Machine-learning estimates, not calculations

According to ML-estimated HSE06, Li at an interstitial site with La at a site normally held by Zr as its nearest neighbour in monoclinic ZrO2 (remark: shallow levels aren't counted) has a depth of the +2/+1 level below the CBM of 4.94 eV.

At the ML-estimated HSE06 level, Ta on the Hf site paired with Ti replacing a Hf atom in monoclinic HfO2 shows a stabilization energy of the pair in Ta_Hf(-1) + Ti_Hf(-1) → Ta_Hf–Ti_Hf(-2) of 0.01 eV.

According to estimated HSE06, S at a C site next to a Ni atom at an interstitial site in 4H-SiC has a binding energy of the +2 complex of 0.12 eV.